Machine-learning estimates, not calculations

## F-43m NiMnSb(110) on F-43m BeS(110)
surrogate r2SCAN+rVV10 results
remark: this method failed a lab check: work of separation
ideal work of separation (W_sep): 0.72 J/m^2